Estimates for ideal, clean interfaces

a film of Ti2O3(0001) on Pd13Te3(111) was studied in ML-predicted r²SCAN+rVV10, where its work of separation equals 2.51 J/m².
a film of Sn(110) on YCuO2(10-10) was studied in ML-predicted r²SCAN+rVV10 (remark: this method failed a lab check: work of separation), where its work of separation equals 0.74 J/m².
a film of NdB6(111) on LiCl(100) was studied in ML-predicted r²SCAN+rVV10 (remark: this method failed a lab check: work of separation), where its work of separation equals 0.36 J/m².
a film of Y2GeO5(20-1) on CaSO4(001) was studied in ML-predicted r²SCAN+rVV10, where its work of separation equals 1.03 J/m².
the Ga(010)–scheelite-structured PbWO4(101) interface was studied in ML-predicted r²SCAN+rVV10 (remark: this method failed a lab check: a work of adhesion's change between two substrates), where its work of separation equals 0.51 J/m².
the Ba(110)–spinel-structured MgAl2O4(001) interface was studied in ML-predicted r²SCAN+rVV10 (remark: this method failed a lab check: a work of adhesion's change between two substrates), where its work of separation equals 0.5 J/m².
Within ML-predicted r²SCAN+rVV10, Pm-3n V3Ge(100) on I4/mmm In(001) is found to have a work of separation of 2.37 J/m².
Within ML-predicted r²SCAN+rVV10, V(110) on ZnWO4(010) (wolframite structure) (remark: this method failed a lab check: a work of adhesion's change between two substrates) is found to have a work of separation of 2.7 J/m².
a film of WN(10-10) on WP2(111) was studied in ML-predicted r²SCAN+rVV10, where its work of separation equals 1.68 J/m².
a film of SrTl(110) on KF(100) was studied in ML-predicted r²SCAN+rVV10 (remark: this method failed a lab check: work of separation), where its work of separation equals 0.42 J/m².
Ru(0001) on PbF2(111) (fluorite structure) was studied in ML-predicted r²SCAN+rVV10 (remark: this method failed a lab check: a work of adhesion's change between two substrates), where its work of separation equals 1.03 J/m².
I4/mmm TaNi2(001) on Fm-3m Th(110) was studied in ML-predicted r²SCAN+rVV10, where its work of separation equals 3.53 J/m².